Estimated by a model fitted to DFT

* R-3c Ga2O3(01-12) on Pmc21 InGaN2(010) [wurtzite (10-10)]: ML-r2SCAN+rVV10 work of separation 1.58 J/m²
* B-terminated ScB2 (11−21) (aluminium diboride type) with a Re (0001) overlayer: ML-r2SCAN+rVV10 (remark: this method has passed no lab check, and failed one on pairs that react) work of separation 4.77 J/m²
* Fm-3m BaO(100) on P42/nmc ZrO2(001): ML-r2SCAN+rVV10 work of separation 0.47 J/m²
* CuSe2 (101) (Pnnm)/NbIr3 (100) (Pm-3m) junction: ML-r2SCAN+rVV10 work of separation 3.38 J/m²
* PtCoO2 (01−12) (delafossite type) with a Sr (111) overlayer: ML-r2SCAN+rVV10 (remark: this method has passed no lab check, and failed one on pairs that react) work of separation 2.35 J/m²
* P4/mmm TiAl(001) on Pm-3n V3Si(110): ML-r2SCAN+rVV10 work of separation 4.43 J/m²
* Ag2BaSnSe4 (001) (I222)/CaGeN2 (110) (I-42d) junction: ML-r2SCAN+rVV10 work of separation 0.7 J/m²
* SiC2N4 (111) (Pn-3m)/BaMg2Sb2 (0001) (P-3m1) junction: ML-r2SCAN+rVV10 work of separation 1.06 J/m²
* BaMg2Bi2 (10-11) (P-3m1)/InN (10-10) (P6_3mc) junction: ML-r2SCAN+rVV10 work of separation 1.19 J/m²
* F-43m BN(110) on Fm-3m Cs2PtCl6(110): ML-r2SCAN+rVV10 work of separation 0.31 J/m²
* GaN (11−20) (wurtzite type) with a CuAu (101) overlayer: ML-r2SCAN+rVV10 (remark: this method failed its lab check) work of separation 1.42 J/m²
* RuO2 (100) (P4_2/mnm)/Hf5Si3 (10-10) (P6_3/mcm) junction: ML-r2SCAN+rVV10 work of separation 5.64 J/m²
* ThNi2 (10-10) (P6/mmm)/NiSi2 (111) (Fm-3m) junction: ML-r2SCAN+rVV10 work of separation 4.61 J/m²
* Rh (111) (Fm-3m)/KHoS2 (10-14) (R-3m) junction: ML-r2SCAN+rVV10 (remark: this method failed a lab check: work of separation) work of separation 1.68 J/m²
* Im-3m W(111) on P-3m1 TiTe2(0001): ML-r2SCAN+rVV10 work of separation 1.9 J/m²
* Fm-3m Pd(100) on P4/mmm TiAl(101): ML-r2SCAN+rVV10 work of separation 4.82 J/m²
* ZnS (110) (F-43m)/K2S (110) (Fm-3m) junction: ML-r2SCAN+rVV10 work of separation 0.7 J/m²
* Ca2Sn (001) (Pnma)/Ca2ZnN2 (001) (I4/mmm) junction: ML-r2SCAN+rVV10 work of separation 0.88 J/m²
* MoO2 (100) (P4_2/mnm)/Ir (110) (Fm-3m) junction: ML-r2SCAN+rVV10 work of separation 2.78 J/m²
* In (110) (I4/mmm)/NiSi3P4 (100) (I-42m) junction: ML-r2SCAN+rVV10 (remark: this method failed a lab check: work of separation) work of separation 1.24 J/m²
* V2AlC (10-10) (P6_3/mmc)/LaP (100) (Fm-3m) junction: ML-r2SCAN+rVV10 (remark: this method failed a lab check: work of separation) work of separation 1.33 J/m²
* NdPt2 (100) (Fd-3m)/YScO3 (100) (Pnma) junction: ML-r2SCAN+rVV10 (remark: this method failed a lab check: work of separation) work of separation 1.83 J/m²
* P63/mcm Hf5Al3N(10-10) on Pbam Ru5Si3(110): ML-r2SCAN+rVV10 work of separation 4.16 J/m²
* TiSi (110) (Pnma)/HoHg (110) (Pm-3m) junction: ML-r2SCAN+rVV10 work of separation 2.5 J/m²